cubic SrO(100) covered by cubic BN(110) by ML-r2SCAN+rVV10 with HSE06 band edges => valence band step from SrO to BN -0.64 eV
Pnma ThS2(100) on Cc BiScO3(010) by ML-r2SCAN+rVV10 with HSE06 band edges => valence band step from BiScO3 to ThS2 1.61 eV
trigonal SiO2(10-10) covered by cubic K2Te(110) by ML-r2SCAN+rVV10 with HSE06 band edges => valence band step from SiO2 to K2Te 3.80 eV
cubic Na3OCl(100) covered by cubic ZnGa2O4(100) by ML-r2SCAN+rVV10 with HSE06 band edges => valence band step from Na3OCl to ZnGa2O4 -1.49 eV
GaSe(0001) [P-6m2] covered by orthorhombic ScAlN2(010) [wurtzite (10-10)] by ML-r2SCAN+rVV10 with HSE06 band edges => valence band step from GaSe to ScAlN2 0.57 eV
C2/m BiSe2(100) on I41/a BaWO4(001) by ML-r2SCAN+rVV10 with HSE06 band edges => valence band step from BaWO4 to BiSe2 3.06 eV
tetragonal BaS3(001) covered by hexagonal MoSe2(0001) by ML-r2SCAN+rVV10 with HSE06 band edges => valence band step from BaS3 to MoSe2 1.26 eV
cubic NaBr(100) covered by cubic ZnRh2O4(100) by ML-r2SCAN+rVV10 with HSE06 band edges => valence band step from NaBr to ZnRh2O4 1.42 eV
tetragonal SnO2(100) covered by rhombohedral BaNiF6(10-10) by ML-r2SCAN+rVV10 with HSE06 band edges => valence band step from SnO2 to BaNiF6 -2.07 eV
cubic NaCl(100) covered by cubic SrS(100), coincidence cell 2 by ML-r2SCAN+rVV10 with HSE06 band edges => valence band step from NaCl to SrS 2.46 eV
cubic SnTe(100) covered by cubic Si(111) by ML-r2SCAN+rVV10 with HSE06 band edges => valence band step from SnTe to Si -0.65 eV
monoclinic MgV2O6(001) covered by hexagonal BN(0001) by ML-r2SCAN+rVV10 with HSE06 band edges => valence band step from MgV2O6 to BN 1.44 eV